Output of a DFT surrogate for real and hypothetical materials (not first-principles results)

SrGeCl<sub>6</sub> (C2/c); ML-r2SCAN+rVV10; phonon band centre: 174 1/cm
Ni2InGa5 (Immm); ML-r²SCAN; phonon band centre: 148 1/cm
LaPd (P6<sub>3</sub>/mmc); ML-r²SCAN; phonon band centre: 84 1/cm
ZrWO4 (C2/m); ML-r2SCAN+U; phonon band centre: 360 1/cm
Nd2PaSbO8 (P2/c); ML-r²SCAN; phonon band centre: 331 1/cm
Ba5Hf3ZnSeO11 (Pnma); ML-r²SCAN; phonon band centre: 259 1/cm
CsSmCdTe<sub>3</sub> (Cmcm); ML-r²SCAN; phonon band centre: 87 1/cm
TiAuSi (Pnma); ML-r²SCAN; phonon band centre: 203 1/cm